Predictions of a model fitted to DFT for possibly hypothetical materials (not calculations):

amorphous Si78Y22 oxynitride with 44% N was studied in ML-DFT (r2SCAN) (remark: a learned potential made the glass), where its static dielectric constant equals 9.3. amorphous Ba0.77Ti0.09Hf0.08Ge0.06O1.23 was studied in ML-DFT (r2SCAN) (remark: a learned potential made the glass), where its static dielectric constant equals 16.6. Within ML-DFT (r2SCAN), amorphous Al69Si20Zr11 oxide (remark: a learned potential made the glass) is found to have a static dielectric constant of 8.8. Within ML-DFT (r2SCAN), amorphous Ta63W25In12 oxide (remark: a learned potential made the glass) is found to have a static dielectric constant of 15.7. amorphous W0.45Hf0.32In0.23O2.335 was studied in ML-DFT (r2SCAN) (remark: a learned potential made the glass), where its static dielectric constant equals 12.9. amorphous Y0.45Al0.3B0.25O1.5 was studied in ML-DFT (r2SCAN) (remark: a learned potential made the glass), where its static dielectric constant equals 12.0. Within ML-DFT (r2SCAN), amorphous Ga6Se94 (remark: a learned potential made the glass) is found to have a static dielectric constant of 8.9. Within ML-DFT (r2SCAN), amorphous Ge53Si42Te5 (remark: a learned potential made the glass) is found to have a static dielectric constant of 18.5.